Estimates, from a fitted model

# ML-estimated enthalpy of formation ΔH_f [eV atom⁻¹]; ML-estimated volume per atom [Å³/atom]; ML-estimated shear modulus [GPa]
O6SeV2: -1.93 12.23 36.5
Nd6Ga8O49: -1.65 13.60 34.2
MnCoNi2 (Pm-3m, cubic): -0.14 11.67 77
Cs3Gd2Br9: -2.20 36.7 7.7
As8O15: -1.37 14.09 17.5
YInNi4 (F-43m, cubic): -0.41 14.59 54
LaAl0.4Ni4.6: -0.31 14.57 58
Cu2Ge: -0.03 13.33 40.3
P1.74O0.26: -0.30 20.3 21.1
Ti3NiMo12: -0.13 15.50 97
Ba4Li3Be2N5: -0.73 16.97 25.3
Sn3I10: -0.40 44.0 5.2
BaMn: 0.06 34.5 9.4
diyttrium tritelluride (Y2Te3): -1.61 33.5 22.4
IrNi: 0.02 12.57 131
Ba4Pr3Nb2N9: -1.31 18.63 40.7
CsSrScSi2O7 (P2_1/c, monoclinic): -3.32 14.38 48.3
Na2Te3O7: -1.43 15.90 17.4
BiH3 (Fm-3m, cubic): 0.28 15.88 8.4
titanium(I) bromide (TiBr): -1.08 22.2 20.2
AgO3: 0.13 13.10 18.2
CsCa0.99Tm0.01Cl3: -2.67 31.7 13.2
Ta2SeF14: -2.81 15.44 8.7
LuS2: -1.87 19.21 49.2
PrH4S2NO8: -1.64 10.98 17.7
tellurium disulfide (TeS2): 0.00 26.2 11.8
NaZn11: -0.09 16.12 38.7
K2H2TeO5 (P21): -1.51 13.54 19.0
La4Sn3: -0.86 33.2 25.8
Zn4MnO5: -1.85 12.32 39.9
K2AgLaCl6: -2.14 29.0 9.1
europium tribromide (EuBr3): -2.03 30.1 11.0